Estimates, from a fitted model

# ML-estimated refractive index; ML-estimated average volume per atom [Å³]; ML-estimated formation enthalpy [eV per atom]; ML-estimated thermal conductivity [W/mK]
CaO4Tm2 is 1.93 13.55 -3.75 2.30
ILi2NO3 is 1.70 15.24 -1.05 1.16
Ca2O4S is 1.66 14.20 -2.71 2.81
Sr0.175Cd0.273Pb0.552I0.01F1.99 is 1.68 15.82 -2.67 0.68
KO8Te2Y is 1.83 14.00 -1.94 2.89
Ba6O8Pt is 2.08 18.51 -2.53 1.52
Mg7Ti3O12F2 is 1.92 10.41 -3.27 4.11
CuO7Si2Zr is 1.78 11.91 -2.89 3.90
SbCaF7 is 1.32 16.40 -3.00 2.66
Zr0.59Y0.41O1.893 is 2.04 12.78 -3.84 2.50
Ag3HSb2S7 is 2.68 22.3 -0.16 0.428
Cd2O12Rb2Se3 is 1.65 16.12 -1.27 1.48
F6NiTi [P-1, #2] is 1.57 12.69 -3.06 3.02
NaO4RbS is 1.50 14.95 -2.09 1.28
SrS0.2Se0.8O4 is 1.64 14.22 -2.05 2.00
Sr3Ca3H4C8N16 is 1.83 12.78 -0.63 3.16
Br5Cs3Cu is 1.76 38.5 -1.56 0.61
H12O12Sr3Y2 is 1.65 10.24 -2.06 1.77
AgBi2F7SSr is 1.93 16.22 -2.38 0.54
Y3B5S12 is 2.49 18.27 -1.21 2.60
Rb3Sc3Be2Ge6O20 is 1.73 14.05 -2.60 2.36
Cd4LuNd3O10 is 2.09 14.44 -2.65 1.61
CsTcO4 is 1.72 20.6 -1.78 1.55
Cu2O12Rb2S3 is 1.62 14.02 -1.63 2.09